Values estimated by a neural network for real and hypothetical materials.

Q: What does ML-HSE06 with spin–orbit coupling give for the In₀.₇₅Ga₀.₂₅As₀.₄₃₇₅P₀.₅₆₂₅/In₀.₃₁₂₅Al₀.₁₂₅Ga₀.₅₆₂₅Sb interface on GaAs₀.₃₁₂₅P₀.₆₈₇₅(001) (remark: this method failed a lab check)?
A: The valence band discontinuity ΔEv (positive if higher in In₀.₇₅Ga₀.₂₅As₀.₄₃₇₅P₀.₅₆₂₅) is -1.27 eV.

Q: What does ML-HSE06 with spin–orbit coupling give for the Ge/Al₀.₃₇₅Ga₀.₆₂₅As₀.₉₃₇₅Sb₀.₀₆₂₅ interface on GaAs(110) (remark: this method failed a lab check)?
A: The valence band discontinuity ΔEv (positive if higher in Ge) is 0.69 eV.

Task: estimate the ML-HSE06 with spin–orbit coupling result for the Ge/In₀.₄₃₇₅Ga₀.₅₆₂₅P interface on GaAs(001) (remark: this method failed a lab check).
Answer: valence band discontinuity ΔEv (positive if higher in Ge) 0.98 eV

Q: What does ML-HSE06 with spin–orbit coupling give for the AlSb/Ge interface on Ge(110) (remark: this method failed a lab check)?
A: The valence band discontinuity ΔEv (positive if higher in AlSb) is 0.08 eV.

Q: What does ML-HSE06 with spin–orbit coupling give for the Si₀.₀₆₂₅Ge₀.₉₃₇₅/Si₀.₈₁₂₅Ge₀.₁₈₇₅ interface on Ge(110) (remark: this method failed a lab check)?
A: The valence band discontinuity ΔEv (positive if higher in Si₀.₀₆₂₅Ge₀.₉₃₇₅) is 0.43 eV.

Task: estimate the ML-HSE06 with spin–orbit coupling result for the In₀.₁₂₅Ga₀.₈₇₅As₀.₅P₀.₅/GaAs interface on GaAs₀.₇₅P₀.₂₅(110) (remark: this method failed a lab check).
Answer: valence band discontinuity ΔEv (positive if higher in In₀.₁₂₅Ga₀.₈₇₅As₀.₅P₀.₅) -0.26 eV

Task: estimate the ML-HSE06 with spin–orbit coupling result for the Al₀.₁₈₇₅Ga₀.₈₁₂₅N/In₀.₂₅Al₀.₆₈₇₅Ga₀.₀₆₂₅N interface on GaN(0001) (remark: this method failed a lab check).
Answer: valence band discontinuity ΔEv (positive if higher in Al₀.₁₈₇₅Ga₀.₈₁₂₅N) 0.01 eV

Task: estimate the ML-HSE06 with spin–orbit coupling result for the Al₀.₃₁₂₅Ga₀.₆₈₇₅P/Al₀.₉₃₇₅Ga₀.₀₆₂₅As₀.₆₂₅P₀.₃₇₅ interface on InP(001) (remark: this method failed a lab check).
Answer: valence band discontinuity ΔEv (positive if higher in Al₀.₃₁₂₅Ga₀.₆₈₇₅P) 0.21 eV

Q: What does ML-HSE06 with spin–orbit coupling give for the Hg₀.₅₆₂₅Zn₀.₄₃₇₅Se/In₀.₆₂₅Ga₀.₃₇₅As interface on InP(001) (remark: this method failed a lab check)?
A: The valence band discontinuity ΔEv (positive if higher in Hg₀.₅₆₂₅Zn₀.₄₃₇₅Se) is -0.39 eV.

Q: What does ML-HSE06 with spin–orbit coupling give for the InP/In₀.₅Al₀.₁₂₅Ga₀.₃₇₅As₀.₆₈₇₅Sb₀.₃₁₂₅ interface on GaAs(001) (remark: this method failed a lab check)?
A: The valence band discontinuity ΔEv (positive if higher in InP) is -0.88 eV.

Task: estimate the ML-HSE06 with spin–orbit coupling result for the Al₀.₁₈₇₅Ga₀.₈₁₂₅Sb/In₀.₅Al₀.₂₅Ga₀.₂₅As interface on In₀.₈₇₅Al₀.₁₂₅As(001) (remark: this method failed a lab check).
Answer: valence band discontinuity ΔEv (positive if higher in Al₀.₁₈₇₅Ga₀.₈₁₂₅Sb) 0.63 eV

Task: estimate the ML-HSE06 with spin–orbit coupling result for the In₀.₆₂₅Ga₀.₃₇₅As/Al₀.₁₈₇₅Ga₀.₈₁₂₅As₀.₅₆₂₅Sb₀.₄₃₇₅ interface on In₀.₈₇₅Al₀.₁₂₅As(001) (remark: this method failed a lab check).
Answer: valence band discontinuity ΔEv (positive if higher in In₀.₆₂₅Ga₀.₃₇₅As) -0.26 eV